Q: What does ML-r2SCAN+rVV10 give for C12H14O6 (space group P21/c)?
A: The predicted band gap is 3.28 eV.

Task: estimate the ML-r2SCAN+rVV10 result for Cd3TeSe2 (space group Cmc21).
Answer: predicted band gap 1.11 eV